Estimated by a model fitted to DFT

Calculations on MgSiAs2 (101) [I-42d] covered by PtCoO2 (01-12) [R-3m] with ML-r²SCAN+rVV10 (remark: this method failed a lab check: work of separation) yield an ideal work of separation (W_sep) of 1.73 J/m^2.